Surrogate-model predictions

We ran ML-HSE06 on the Be_Hf-Na_Zr complex in Hf0.5Zr0.5O2 in hafnia's polar orthorhombic form, with Hf and Zr in alternate (001) planes (remark: shallow levels aren't counted) and found that its transition level above valence band (-1/-2) is 1.62 eV.
We ran estimated HSE06 on a vacancy left by a missing O atom paired with Cl on the O sublattice at nearest-neighbour distance in rutile GeO2 (remark: shallow levels aren't counted) and found that its +3/+1 ionization level above the VBM is 2.19 eV.
We ran ML-HSE06 on interstitial Na as a nearest neighbour of the As-on-Si substitution in c-Si (remark: shallow levels aren't counted) and found that its +2/0 charge-state transition energy above the VBM is 0.87 eV.
When a single O interstitial and Y on the In sublattice side by side in cubic In2O3 is calculated with ML-estimated HSE06 (remark: shallow levels aren't counted), the 0/-2 level relative to the VBM is 2.44 eV.
We ran ML-estimated HSE06 on the F_O-Cr_i pair in α-quartz SiO2 (remark: shallow levels aren't counted) and found that its +1/0 level, VBM-referenced is 4.99 eV.
When Al on Mo's site next to Si on Mo's site in 2H-MoS2 in P63/mmc is calculated with ML-estimated HSE06 (remark: shallow levels aren't counted), the ε(-2/-3) above the valence band maximum is 0.88 eV.
When a complex of a single Be atom replacing Hf and a single W atom replacing Hf at nearest-neighbour separation in monoclinic HfO2 in P21/c is calculated with ML-predicted HSE06 (remark: shallow levels aren't counted), the ε(-2/-3) referenced to the valence band edge is 5.31 eV.
When a complex of the V_Ga defect and Y at a site normally held by Ga at nearest-neighbour separation in wurtzite GaN is calculated with ML-estimated HSE06 (remark: shallow levels aren't counted), the -2/-3 level relative to the VBM is 2.21 eV.
When the Al_Ga-Te_O complex in β-Ga2O3 is calculated with surrogate HSE06 (remark: shallow levels aren't counted), the (+2/0) level measured from the valence band maximum is 1.65 eV.
We ran ML-predicted HSE06 hybrid DFT on Sr on Al's site next to interstitial vanadium (V, which isn't a vacancy) in wurtzite AlN in P63mc (remark: shallow levels aren't counted) and found that its transition level above valence band (+1/0) is 3.34 eV.
We ran ML-HSE06 on a complex of substitutional Na on the Ge sublattice and a H_i interstitial in diamond-cubic Ge (remark: shallow levels aren't counted) and found that its E(0/-1) − E_VBM is 0.36 eV.
When a complex of a single Co interstitial and a single Ni atom replacing Zr at nearest-neighbour separation in monoclinic ZrO2 is calculated with estimated HSE06 (remark: shallow levels aren't counted), the ε(-1/-2) − E_V is 4.31 eV.
When a complex of a single Ge atom replacing Al and In occupying one Al site at nearest-neighbour separation in α-Al2O3 is calculated with ML-HSE06 (remark: shallow levels aren't counted), the transition level above valence band (-1/-3) is 7.67 eV.
When a nearest-neighbor pair of a Si_C substitution and B at a C site in C in Fd-3m is calculated with surrogate HSE06 (remark: shallow levels aren't counted), the transition level above valence band (+1/0) is 0.29 eV.
We ran surrogate HSE06 on Zn on Hf's site next to a vacancy of Hf in zircon-type HfSiO4 (remark: shallow levels aren't counted) and found that its thermodynamic -1/-2 level above the valence band is 1.68 eV.
When a S atom occupying an O site paired with a Co interstitial in Si2N2O in Cmc21 is calculated with ML-predicted HSE06 (remark: shallow levels aren't counted), the transition level for +1/0 relative to the VBM is 4.59 eV.
We ran ML-predicted HSE06 on substitutional B on the W sublattice next to Ca at a W site in bulk 2H-WS2 (remark: shallow levels aren't counted) and found that its transition level for -2/-3 relative to the VBM is 1.34 eV.
We ran ML-HSE06 on one Co atom in an interstitial position paired with the S-on-P substitution at nearest-neighbour distance in zinc-blende InP (remark: shallow levels aren't counted) and found that its +2/0 level, VBM-referenced is 1.34 eV.
When Zr substituting for Si paired with a Li_i interstitial in β-Si3N4 in P63/m is calculated with ML-predicted HSE06 (remark: shallow levels aren't counted), the 0/-1 thermodynamic level (from VBM) is 4.27 eV.
When As occupying one Y site immediately neighbouring F substituting for O in cubic Y2O3 in Ia-3 is calculated with ML-predicted HSE06 (remark: shallow levels aren't counted), the transition level above valence band (-1/-3) is 4.89 eV.
We ran estimated HSE06 on silver substituting for cadmium next to substitutional iron on the cadmium sublattice in zinc-blende CdTe in F-43m (remark: shallow levels aren't counted) and found that its transition level above valence band (0/-1) is 0.34 eV.
We ran ML-estimated HSE06 on the Si vacancy directly beside the F-on-Si substitution in 4H-SiC in P63mc (remark: shallow levels aren't counted) and found that its E(-2/-3) − E_VBM is 2.71 eV.
We ran ML-estimated HSE06 on a missing Zn atom beside Al replacing a Zn atom in zinc-blende ZnSe (remark: shallow levels aren't counted) and found that its 0/-1 charge-state transition energy above the VBM is 0.38 eV.
We ran estimated HSE06 on a vacancy of O next to interstitial vanadium (V, which isn't a vacancy) in anatase TiO2 in I41/amd (remark: shallow levels aren't counted) and found that its (3+/2+) triple donor level above the valence band is 3.21 eV.